Approximate values from a learned model for known or invented materials:

Bi6SO12 (space group R-3), (21-34) surface, from the bulk band edges; ML-HSE06; E_vac − E_VBM 5.86 eV
CaCO3 (space group R-3c), (10-14) surface, from the bulk band edges; ML-r²SCAN; E_vac − E_VBM 6.60 eV
K2TiF6 (space group Fm-3m), (100) surface, from the bulk band edges; ML-HSE06; E_vac − E_VBM 9.21 eV
MnSn2TaO8 (space group Cmmm), (001) surface, from the bulk band edges; ML-r2SCAN+U; E_vac − E_VBM 6.20 eV
Sr4MoO6 (space group C2/c), (11-1) surface, from the bulk band edges; ML-HSE06; E_vac − E_VBM 2.45 eV
Ca4Te2SeS (space group C2), (111) surface, from the bulk band edges; ML-r2SCAN+rVV10; E_vac − E_VBM 4.87 eV
K2Cu2GeS4 (space group P2/c), (010) surface, from the bulk band edges; ML-HSE06; E_vac − E_VBM 4.67 eV
Y5Ru2O12 (space group C2/m), (100) surface, from the bulk band edges; ML-HSE06; E_vac − E_VBM 4.04 eV
InAl2N3 (space group Cmc21), (310) surface, from the bulk band edges; ML-HSE06; E_vac − E_VBM 6.39 eV
SrNdCuS3 (space group Pnma), (100) surface, from the bulk band edges; ML-HSE06 (remark: 4f levels left out); E_vac − E_VBM 5.66 eV
K3LiHf2Ge2O10 (space group Pca21), (301) surface, from the bulk band edges; ML-r2SCAN+U; E_vac − E_VBM 6.03 eV
KSeCN (space group Pnma), (101) surface, from the bulk band edges; ML-r2SCAN+rVV10; E_vac − E_VBM 5.57 eV
InGaO3 (space group Pnma), (010) surface, from the bulk band edges; ML-r²SCAN; E_vac − E_VBM 6.99 eV
BCrF6 (space group R-3), (10-10) surface, from the bulk band edges; ML-HSE06; E_vac − E_VBM 11.09 eV
CH6N6O (space group P2_1/c), (010) surface, from the bulk band edges; ML-r²SCAN; E_vac − E_VBM 6.43 eV
TlSeO2F (space group P2_1/m), (210) surface, from the bulk band edges; ML-r²SCAN; E_vac − E_VBM 6.20 eV
ZnSiN2 (space group I-42d), (101) surface, from the bulk band edges; ML-r²SCAN; E_vac − E_VBM 6.18 eV
K3InSb2 (space group P2_1/c), (10-2) surface, from the bulk band edges; ML-HSE06; E_vac − E_VBM 3.03 eV
Nb3N5 (space group Cmcm), (001) surface, from the bulk band edges; ML-r²SCAN; E_vac − E_VBM 5.46 eV
CaHf7O15 (space group I4mm), (103) surface, from the bulk band edges; ML-r²SCAN; E_vac − E_VBM 6.46 eV
Al2Te5 (space group C2/m), (20-1) surface, from the bulk band edges; ML-r2SCAN+rVV10; E_vac − E_VBM 4.98 eV
Ti2SnO6 (space group C2/c), (111) surface, from the bulk band edges; ML-HSE06; E_vac − E_VBM 8.49 eV
BaZn(SiO3)F2 (space group P6_3/m), (11-20) surface, from the bulk band edges; ML-r²SCAN; E_vac − E_VBM 7.61 eV
Sr6YGa(BO3)6 (space group P-1), (100) surface, from the bulk band edges; ML-r2SCAN+U; E_vac − E_VBM 6.25 eV